La2Mn12Sb7 — ML-estimated shear wave velocity: 2.47 km·s⁻¹
Near room temperature, the ML-estimated transverse sound velocity of ErFeSb (space group F-43m) is 2.03 km/s.